Estimates for ideal, clean interfaces

With estimated r²SCAN+rVV10, we obtain for hexagonal YGa2 (0001)/tetragonal Hf3Si2 (100) a work of separation of 2.92 J/m².
Calculations on F-43m BeS(110) on Fm-3m Rb2O(110) with estimated r²SCAN+rVV10 yield a work of separation of 1.22 J/m².
Calculations on orthorhombic BaPbO3 (110)/trigonal BaMg2As2 (0001) with estimated r²SCAN+rVV10 yield a work of separation of 1.51 J/m².
With estimated r²SCAN+rVV10, we obtain for C15 MgCu2 (100)/CsCl-type SmRh (100) a work of separation of 3.56 J/m².
Calculations on monoclinic GdNbO4 (010)/orthorhombic Ag2BaSnSe4 (001) with estimated r²SCAN+rVV10 yield a work of separation of 0.55 J/m².
With estimated r²SCAN+rVV10, we obtain for hexagonal Nd2O3 (0001)/trigonal Nd2O2Se (0001) a work of separation of 2.29 J/m².
Calculations on cubic HoTl (110)/trigonal Ge2Sb2Te5 (0001) with estimated r²SCAN+rVV10 (remark: this method failed a lab check: work of separation) yield a work of separation of 1.22 J/m².
With estimated r²SCAN+rVV10, we obtain for I4/mcm Mo2B(001) on Fm-3m MgS(100) (remark: this method failed a lab check: work of separation) a work of separation of 1.96 J/m².
Calculations on P6/mmm ThNi2(0001) on Pm-3m PrMg(111) with estimated r²SCAN+rVV10 yield a work of separation of 3.09 J/m².
With estimated r²SCAN+rVV10, we obtain for tetragonal Zr5Te4 (110)/orthorhombic Rb2ZnCl4 (010) (remark: this method failed a lab check: work of separation) a work of separation of 0.45 J/m².
Calculations on cubic CoAl (100)/orthorhombic SrHfO3 (010) with estimated r²SCAN+rVV10 (remark: this method failed a lab check: work of separation) yield a work of separation of 3.51 J/m².
With estimated r²SCAN+rVV10, we obtain for orthorhombic ScGe (010)/rhombohedral BaGeF6 (01-12) (remark: this method failed a lab check: work of separation) a work of separation of 0.95 J/m².